# ML estimates

With ML-r²SCAN+rVV10 with HSE06 band edges, we obtain for Ir(001)/KMgF3(110) (cubic perovskite structure) an electron barrier of 4.10 eV.
Calculations on Li(110) on ZrO2(001) (baddeleyite structure) with ML-r²SCAN+rVV10 with HSE06 band edges yield an electron barrier of 0.58 eV.
With ML-r²SCAN+rVV10 with HSE06 band edges, we obtain for K(110)/Li2O(111) (antifluorite structure) an electron barrier of 3.52 eV.
With ML-r²SCAN+rVV10 with HSE06 band edges, we obtain for Rh(001)/MgO(110) (rock salt structure) an electron barrier of 3.37 eV.
Calculations on CuZn(110) on TeO2(100) (paratellurite structure) with ML-r²SCAN+rVV10 with HSE06 band edges yield an electron barrier of 1.75 eV.
Calculations on Cu3Au(111)/GeO2(0001) (quartz structure) with ML-r²SCAN+rVV10 with HSE06 band edges yield an electron barrier of 0.52 eV.
Calculations on Au(111)/Ta2O5(110) (B-type pentoxide structure) with ML-r²SCAN+rVV10 with HSE06 band edges yield an electron barrier of 2.71 eV.
With ML-r²SCAN+rVV10 with HSE06 band edges, we obtain for Mo(110)/MgTiO3(0001) (ilmenite structure) an electron barrier of 0.64 eV.
Calculations on CuPd(110)/SiO2(001) (α-cristobalite structure) with ML-r²SCAN+rVV10 with HSE06 band edges yield an electron barrier of 3.74 eV.
With ML-r²SCAN+rVV10 with HSE06 band edges, we obtain for Cu3Au(111) on HfO2(110) (polar orthorhombic hafnia structure) an electron barrier of 2.91 eV.
With ML-r²SCAN+rVV10 with HSE06 band edges, we obtain for Fe(110) on C(111) (diamond structure) an electron barrier of 3.90 eV.
With ML-r²SCAN+rVV10 with HSE06 band edges, we obtain for Pb(001) on CuAlO2(01−12) (delafossite structure) an electron barrier of 1.44 eV.
With ML-r²SCAN+rVV10 with HSE06 band edges, we obtain for TiAl(101)/BaO-terminated BaZrO3(001) (cubic perovskite structure) an electron barrier of 0.71 eV.
With ML-r²SCAN+rVV10 with HSE06 band edges, we obtain for In(101)/PbWO4(001) (scheelite structure) an electron barrier of 0.95 eV.
Calculations on CuAu(101)/CeO2(110) (fluorite structure) with ML-r²SCAN+rVV10 with HSE06 band edges yield an electron barrier of 1.07 eV.
With ML-r²SCAN+rVV10 with HSE06 band edges, we obtain for Ga(010)/LiCl(110) (rock salt structure) an electron barrier of 4.01 eV.
With ML-r²SCAN+rVV10 with HSE06 band edges, we obtain for Pd(001)/Zr-terminated CaZrO3(010) (orthorhombic perovskite structure) an electron barrier of 2.92 eV.
With ML-r²SCAN+rVV10 with HSE06 band edges, we obtain for W(110)/LiGaO2(010) (β-NaFeO2 structure) an electron barrier of 1.05 eV.
With ML-r²SCAN+rVV10 with HSE06 band edges, we obtain for Mg(0001)/Zr-terminated CaZrO3(010) (orthorhombic perovskite structure) an electron barrier of 1.20 eV.
Calculations on CuZn(110)/YF3(010) (β-YF3 structure) with ML-r²SCAN+rVV10 with HSE06 band edges yield an electron barrier of 3.90 eV.
Calculations on RuAl(110)/BaF2(111) (fluorite structure) with ML-r²SCAN+rVV10 with HSE06 band edges yield an electron barrier of 3.13 eV.
Calculations on Sn(100)/Si3N4(0001) (α-silicon nitride structure) with ML-r²SCAN+rVV10 with HSE06 band edges yield an electron barrier of 4.04 eV.
Calculations on Fe(110) on AlN(10−10) (wurtzite structure) with ML-r²SCAN+rVV10 with HSE06 band edges yield an electron barrier of 2.87 eV.
With ML-r²SCAN+rVV10 with HSE06 band edges, we obtain for In(101)/PbWO4(101) (scheelite structure) an electron barrier of 1.56 eV.
Calculations on Ni(111)/CaF2(111) (fluorite structure) with ML-r²SCAN+rVV10 with HSE06 band edges yield an electron barrier of 3.82 eV.
With ML-r²SCAN+rVV10 with HSE06 band edges, we obtain for RuAl(110)/BaO-terminated BaSnO3(001) (cubic perovskite structure) an electron barrier of -0.43 eV.
Calculations on Re(0001)/Nb2O5(111) (B-type pentoxide structure) with ML-r²SCAN+rVV10 with HSE06 band edges yield an electron barrier of 0.57 eV.
Calculations on Os(0001)/LiTaO3(10−10) (lithium niobate structure) with ML-r²SCAN+rVV10 with HSE06 band edges yield an electron barrier of 1.72 eV.
Calculations on CuPd(110)/TiO2-terminated BaTiO3(001) (cubic perovskite structure) with ML-r²SCAN+rVV10 with HSE06 band edges yield an electron barrier of 0.25 eV.
Calculations on Hf(0001)/YAlO3(100) (orthorhombic perovskite structure) with ML-r²SCAN+rVV10 with HSE06 band edges yield an electron barrier of 2.46 eV.
With ML-r²SCAN+rVV10 with HSE06 band edges, we obtain for Nb(110) on TeO2(101) (paratellurite structure) an electron barrier of 1.68 eV.
Calculations on Pt(001)/YF3(001) (β-YF3 structure) with ML-r²SCAN+rVV10 with HSE06 band edges yield an electron barrier of 5.38 eV.